Q: What does ML-r²SCAN+rVV10 give for Nb2MoO7 [C2/c]?
A: The formation energy is -2.67 eV per atom.